| Formula | Symmetry | System | Theory | Remark | Result |
|---|---|---|---|---|---|
| MgO2H2(0001) covered by iridium triarsenide (100) | - | - | ML-r2SCAN+rVV10 | this method failed a lab check | separation work 0.26 J/m² |
| BeBr4Ca | I41/amd | - | ML-DFT (r2SCAN) | - | effective mass of holes 2.06 m₀ |
| monolayer indium monoselenide/tantalum nitride (100) | - | - | ML-r2SCAN+rVV10 with HSE06 band edges | this method failed a lab check | n-type SBH 0.59 eV |
| Al2B2Fe2Rh | Cmmm | (201) face | ML-DFT (r2SCAN) | - | work function φ 4.83 eV |
| Mo3Ni6Mn2 | Im-3m | - | ML-r2SCAN, quasi-harmonic to first order | - | r²SCAN orientation-averaged coefficient of linear thermal expansion at 300 K 9.9 ppm/K |
| As6Ba4CaCd2Sr2 | Pbca | arsenic vacancy, at the chemical potential limit most favorable to the defect | ML-r2SCAN+rVV10 with HSE06 band edges | further charges may be stable | E_form (E_F at midgap) 0.96 eV |
| C2Sc2W | C2/c | - | ML-r2SCAN, quasi-harmonic to first order | - | r²SCAN orientation-averaged coefficient of linear thermal expansion at 300 K 5.7 ppm/K |
| boron phosphide (111)B covered by cubic germanium telluride (100) | - | - | ML-r2SCAN+rVV10 | this method failed a lab check | separation work 1.47 J/m² |
| amorphous Bi76Nb24 oxide | - | - | ML-r2SCAN+rVV10 | a learned potential made the glass | Young's modulus of elasticity 49.8 GPa |
| GeIr2PdRh14Ta7Zn7 | Fm-3m | - | ML-DFT (r2SCAN) | - | predicted band gap E_g 0.00 eV |
| Si0.84375Ge0.09375Sn0.0625–germanium heterointerface, coherently strained to (001)-oriented GaAs | - | - | ML-HSE06 + spin-orbit coupling | this method failed a lab check | ΔE_v (Si0.84375Ge0.09375Sn0.0625 relative to Ge) -0.47 eV |
| crystalline Ti3VC4/hafnium oxide | - | - | ML-DFT (r2SCAN) | a learned potential made the glass | ideal work of separation with unrelaxed surfaces 1.44 J/m² |